## VRh3 on α-Ga2O3(0001)
ML-r2SCAN with HSE06 band edges results
remark: this method failed a lab check
Schottky barrier Φn: 0.86 eV

## YGa2 on AlGaN2(0001)
ML-r2SCAN with HSE06 band edges results
remark: this method failed a lab check
Schottky barrier Φn: 1.57 eV

## Pd on Si(001), with interfacial Sb
ML-r2SCAN with HSE06 band edges results
remark: this method failed a lab check
Schottky barrier Φn: 0.51 eV

## NbO on ZnO(0001)
ML-r2SCAN with HSE06 band edges results
remark: this method failed a lab check
Schottky barrier Φn: -0.54 eV

## TiH2 on N-terminated diamond(001)
ML-r2SCAN with HSE06 band edges results
remark: this method failed a lab check
Schottky barrier Φn: 3.40 eV

## V2C on BeTe(001)
ML-r2SCAN with HSE06 band edges results
remark: this method failed a lab check
Schottky barrier Φn: 1.90 eV

## TaNi2Ga on In2AsP(001)
ML-r2SCAN with HSE06 band edges results
remark: this method failed a lab check
Schottky barrier Φn: -0.06 eV

## Sc on β-Ga2O3(100)
ML-r2SCAN with HSE06 band edges results
remark: this method failed a lab check
Schottky barrier Φn: 0.06 eV

## Pt3Si on 3C-SiC(001)
ML-r2SCAN with HSE06 band edges results
remark: this method failed a lab check
Schottky barrier Φn: 0.64 eV

## Pd5In3 on AlGaSb2(001)
ML-r2SCAN with HSE06 band edges results
remark: this method failed a lab check
Schottky barrier Φn: 0.45 eV

## YPt3 on α-Ga2O3(11-20)
ML-r2SCAN with HSE06 band edges results
remark: this method failed a lab check
Schottky barrier Φn: 0.89 eV

## Ti3Pt5 on diamond(111)
ML-r2SCAN with HSE06 band edges results
remark: this method failed a lab check
Schottky barrier Φn: 4.00 eV